# Machine-learning estimates for real and hypothetical materials

Calculations on monoclinic Sc2Sn2O7 (C2/m) with ML-HSE06 hybrid DFT yield an electronic polarisability of 17 Å³ per formula unit. Calculations on hexagonal Y3WO6(BO3) (P63) with ML-HSE06 hybrid DFT yield an electronic polarisability of 19 Å³ per formula unit. With ML-HSE06 hybrid DFT, we obtain for rhombohedral Sr2PF (R-3m) an electronic polarisability of 13 Å³ per formula unit. Calculations on BaSrAl2Ga2S8 (Cc) with ML-r2SCAN meta-GGA yield an electronic polarisability of 43 Å³ per formula unit. Calculations on monoclinic Fe3Al14O24 (Cm) with ML-r2SCAN meta-GGA yield an electronic polarisability of 38 Å³ per formula unit. With ML-r2SCAN and HSE06, we obtain for orthorhombic ZnO2 (Pbca) an electronic polarisability of 3.4 Å³ per formula unit. Calculations on cubic Sr4W3S7 (Fm-3m) with ML-r2SCAN and HSE06 yield an electronic polarisability of 49 Å³ per formula unit. Calculations on monoclinic Ra2VOF6 (Cc) with ML-r2SCAN+U and HSE06 yield an electronic polarisability of 14 Å³ per formula unit. Calculations on Ba3In2As4 (C2/m) with ML-HSE06 hybrid DFT yield an electronic polarisability of 49 Å³ per formula unit. Calculations on monoclinic InSbSiSe5 (Pc) with ML-r2SCAN and r2SCAN+rVV10 yield an electronic polarisability of 37 Å³ per formula unit. Calculations on melilite-type Ba2ZnGe2O7 with ML-r2SCAN meta-GGA yield an electronic polarisability of 19 Å³ per formula unit. With ML-r2SCAN meta-GGA, we obtain for monoclinic BaMoTeO5F2 (P21/c) an electronic polarisability of 17 Å³ per formula unit. With ML-r2SCAN meta-GGA, we obtain for tetragonal LaErV2O8 (I-4m2) an electronic polarisability of 20 Å³ per formula unit. Calculations on trigonal InGaTeO6 (P-31c) with ML-r2SCAN meta-GGA yield an electronic polarisability of 12 Å³ per formula unit. Calculations on triclinic SnV4S8 (P1) with ML-r2SCAN+U and PBEsol+U yield an electronic polarisability of 49 Å³ per formula unit. Calculations on ZnIn2PbO6 (R3) with ML-HSE06 hybrid DFT yield an electronic polarisability of 17 Å³ per formula unit.